These calculated values have been blurred a little, so none is exact.

For P interstitial migration in rutile germanium dioxide (charge state +5) (remark: r2SCAN's barrier changed by +0.40 eV from the smaller supercell to the larger, so it may not be converged in the cell's size), the migration barrier E_m in the [0 0 1] direction expected from approximate hybrid DFT (HSE06) is 0.95 eV.
In approximate DFT (r2SCAN), the energy of segregation to the interface from within Si0.75Ge0.25 associated with B in place of Ge or Si at the interface of Si0.75Ge0.25 on Si(001) (1.69×10¹⁴ per cm²) (remark: the alloy is an ordered stand-in) is 0.1 eV.
For monolayer SnS2 on Pb(111), the work of separation without relaxation at the approximate r²SCAN+rVV10 level of theory is about 0.01 J m⁻².
Applied to LiI(100) [Fm-3m]/Na3As(0001) [P63/mmc], approximate r²SCAN+rVV10 with HSE06 band edges gives the barrier height for electrons going from Na3As to LiI as about 2.38 eV.
According to approximate r²SCAN+rVV10 with HSE06 band edges, the barrier height for electrons going from PtSe2 to ZrSSe for the ZrSSe/PtSe2 vdW heterojunction equals about -1.1 eV.
Property: (2-/0) thermodynamic transition level below the conduction band edge; system: a N substitutional on O adjacent to a vacancy on the Al sublattice in θ-alumina (C2/m) (remark: N_O–v_Al can rearrange into a lower defect); approximate hybrid DFT (HSE06) value: about 3.80 eV.
The energy of segregation to the interface from within In0.25Ga0.75N obtained with approximate DFT (r2SCAN) for manganese substituted for gallium or indium at the interface between In0.25Ga0.75N and the GaN(0001) substrate (2.85 × 10¹⁴ atoms per square centimeter) (remark: a nearly equal site gives another shift) is 0.0 eV.
Here the E_m (3D) for diffusion of Zn-site Al via Zn vacancies in zinc blende ZnTe (charge state -1) is given by approximate hybrid DFT (HSE06) as 1.15 eV.
For reference, the approximate r²SCAN (Ansatz, on a learned potential's structure, mesh ang: 32) segregation energy normalised per defect for a Σ = 13 (320) CSL boundary in molybdenum (second configuration) containing an impurity atom of carbon in interstice 1 is -2.1 eV.
Density functional theory with approximate r²SCAN+rVV10 with HSE06 band edges puts the p-type barrier height for VH2(111) [Fm-3m] deposited on InSe(0001) [R3m] (remark: this method failed a lab check: a barrier's change between two metals on one substrate) at about 1.9 eV.
For the barrier height for holes going from PbBi2Te4 to LaOCl for LaOCl on PbBi2Te4 (remark: this method failed a lab check: barrier for holes), the approximate r²SCAN+rVV10 with HSE06 band edges value is 2.50 eV.
As for H as an interstitial at the interface of In0.5Ga0.5P on GaAs(001) (1.56×10¹⁴ per cm²), the energy of segregation to the interface from within GaAs with approximate hybrid DFT (HSE06) comes out at -0.14 eV.
Checked the approximate DFT (r2SCAN) strongest segregation energy for Ni alloyed with Na (T = 700 K) and got -0.94 eV.
The predicted (0/+) thermodynamic transition level above the valence band edge for B on C's site next to Ge on C's site in C (Fd-3m), using approximate hybrid DFT (HSE06), is about 0.51 eV.
This section concerns diffusion of Al-site Mn via Al vacancies in fcc aluminum, whose solute-vacancy binding energy (positive when binding is favorable) in approximate DFT (r2SCAN) is -0.04 eV.
